Surrogate-model predictions

The Be_In-Ti_In complex in cubic In2O3 was studied in estimated HSE06, where its complex binding energy for total charge 0 equals 0.48 eV.

The nearest-neighbour pair of the Re_La substitutional defect and the V_Al defect in rhombohedral LaAlO3 was studied in estimated HSE06, where its binding energy (positive if they attract) (Re_La(+4) + v_Al(-1) → Re_La–v_Al(+3)) equals 1.22 eV.